Estimates for ideal, clean interfaces

film of Ir (111) on BaO (110) (rock salt type); ML-r2SCAN+rVV10 (remark: this method failed a lab check: a work of adhesion's change between two substrates); interfacial cleavage energy 1.21 J m⁻²
Pb(001) on Ni2Si(100) (Co2Si structure); ML-r2SCAN+rVV10 (remark: this method has passed no lab check, and failed one on pairs that react); interfacial cleavage energy 1.88 J m⁻²
NbIr3 (100)/PtGeSe (010); ML-r2SCAN+rVV10 (remark: this method failed a lab check: work of separation); work of separation (WoS) 2.71 J m⁻²
α-W (111)/Ni2Ge (001); ML-r2SCAN+rVV10; work of separation (WoS) 5.36 J m⁻²